Learned estimates of DFT results for real and hypothetical materials (not calculations)

- SrRuNi2 (Amm2): ML-r²SCAN plasma energy 2.79 eV
- La<sub>3</sub>RuSn<sub>2</sub> intermetallic (Pnma): ML-HSE predicted band gap 0.00 eV
- Be2SiO4 (Pnma): ML-r²SCAN (remark: without LO-TO splitting) highest phonon wavenumber at q = 0 (without LO–TO splitting) 1096 cm-1
- NpTe<sub>2</sub>I<sub>2</sub> (C2/m), (40-1) slab, from the bulk band edges: ML-r²SCAN+rVV10 E<sub>vac</sub> − E<sub>VBM</sub> 5.62 eV
- Lu2Fe2O3Se2 (I4/mmm), at 300 K: ML-r²SCAN lattice thermal conductivity without isotope scattering 3.07 W m⁻¹ K⁻¹
- sodium lithium cadmium chloride NaLiCdCl<sub>4</sub> (P-4m2): ML-r²SCAN hole effective mass m<sub>h</sub>* 2.74 m0
- amorphous Se<sub>2</sub>S<sub>3</sub>: ML-r²SCAN+D3 (remark: a learned potential made the glass) predicted band gap excluding tail states 2.11 eV
- Pr<sub>2</sub>SiO<sub>4</sub>(CN<sub>2</sub>) (P-1): ML-r²SCAN ε<sub>inf</sub> 3.76
- amorphous silver-sulfur (15 at.% Ag and 85 at.% S): ML-r²SCAN+rVV10 (remark: a learned potential made the glass) formation energy per atom (E<sub>form</sub>) 0.12 eV per atom
- Hf<sub>2</sub>ScAl<sub>3</sub>Zn<sub>6</sub>Co<sub>2</sub> (Immm): ML-r²SCAN plasma energy 2.82 eV
- amorphous In69Te31 oxide: ML-r²SCAN+rVV10 (remark: a learned potential made the glass) tensile modulus 80 GPa
- LiNi12In28 (Pmmm): ML-r²SCAN bulk modulus K 84 GPa